Neural-network predictions for materials that may not exist (not first-principles results)

[ML-HSE06 + SOC] Al0.875Ga0.125N/In0.1875Al0.8125N on Mg0.1875Zn0.8125O(0001) (remark: this method failed a lab check): valence band offset (first layer relative to the second layer) = -0.1 eV
[ML-HSE06 + SOC] In0.5Al0.0625Ga0.4375As–InAlAs (In content 62.5%) heterointerface on a (001) InP substrate (remark: this method failed a lab check): valence band offset (first layer relative to the second layer) = 0.1 eV
[ML-HSE06 + SOC] GaP0.25Sb0.75/Si0.125Ge0.875 on InP(001) (remark: this method failed a lab check): valence band offset (first layer relative to the second layer) = -0.1 eV
[ML-HSE06 + SOC] CdMgSe (Cd content 6.25%)–InAlAs (In content 68.75%) heterointerface on a (110) InP substrate (remark: this method failed a lab check): valence band offset (first layer relative to the second layer) = -1.7 eV
[ML-HSE06 + SOC] InAs0.5625P0.4375/Hg0.6875Zn0.3125Se on InP(110) (remark: this method failed a lab check): valence band offset (first layer relative to the second layer) = 0.2 eV
[ML-HSE06 + SOC] Al0.0625Ga0.9375As0.5625Sb0.4375–In0.8125Al0.125Ga0.0625P heterointerface on a (001) InP substrate (remark: this method failed a lab check): valence band offset (first layer relative to the second layer) = 0.8 eV
[ML-HSE06 + SOC] Al0.1875Ga0.8125N/In0.3125Ga0.6875N on GaN(0001) (remark: this method failed a lab check): valence band offset (first layer relative to the second layer) = -0.5 eV
[ML-HSE06 + SOC] GaAsP (P content 75%)–InAlAs (In content 75%) heterointerface on a (110) GaSb substrate (remark: this method failed a lab check): valence band offset (first layer relative to the second layer) = 0.2 eV
[ML-HSE06 + SOC] AlSb–Al0.625Ga0.375As0.1875Sb0.8125 heterointerface on a (110) CdTe substrate (remark: this method failed a lab check): valence band offset (first layer relative to the second layer) = -0.2 eV
[ML-HSE06 + SOC] GaAsP (P content 37.5%)–GaP heterointerface on a (001) GaAs substrate (remark: this method failed a lab check): valence band offset (first layer relative to the second layer) = 0.2 eV
[ML-HSE06 + SOC] MgSSe (Se content 6.25%)–HgZnSe (Hg content 6.25%) heterointerface on a (001) GaAs substrate (remark: this method failed a lab check): valence band offset (first layer relative to the second layer) = -1.6 eV
[ML-HSE06 + SOC] InAs0.3125P0.6875/In0.1875Al0.5625Ga0.25As0.4375Sb0.5625 on In0.375Ga0.625As(001) (remark: this method failed a lab check): valence band offset (first layer relative to the second layer) = -0.6 eV
[ML-HSE06 + SOC] In0.6875Al0.25Ga0.0625As0.5P0.5–In0.125Al0.625Ga0.25As0.5Sb0.5 heterointerface on a (001) InP substrate (remark: this method failed a lab check): valence band offset (first layer relative to the second layer) = -0.5 eV
[ML-HSE06 + SOC] InGaAs (In content 87.5%)–AlGaAs (Al content 37.5%) heterointerface on a (001) In0.25Ga0.75As substrate (remark: this method failed a lab check): valence band offset (first layer relative to the second layer) = 0.3 eV
[ML-HSE06 + SOC] In0.375Al0.0625Ga0.5625P–In0.1875Al0.25Ga0.5625P heterointerface on a (110) InAs substrate (remark: this method failed a lab check): valence band offset (first layer relative to the second layer) = 0.0 eV
[ML-HSE06 + SOC] Sn–ZnSeTe (Te content 12.5%) heterointerface on a (110) Ge substrate (remark: this method failed a lab check): valence band offset (first layer relative to the second layer) = 1.5 eV